| formula | symmetry | system | method | remark | result |
|---|---|---|---|---|---|
| Ba2Sr3AgGe7 | P21/m, #11 | - | ML-r²SCAN | - | bulk modulus 43.8 GPa |
| Sc4AuAsS2 | P2/m, #10 | - | ML-r²SCAN | - | predicted energy gap 0.00 eV |
| Li3PO4 | Pmn21, #31 | H_{i} center, under the most favorable growth conditions for the defect | ML-r2SCAN with HSE06 band edges | further charges may be stable | energy of defect formation with the Fermi level at the gap centre 2.33 eV |
| ZnO/Ga0.0625Al0.9375N heterostructure, (0001) orientation, at the in-plane lattice constant of AlN | - | - | ML-HSE06 with spin–orbit coupling | this method failed a lab check | hole barrier from the first layer into the second layer 0.89 eV |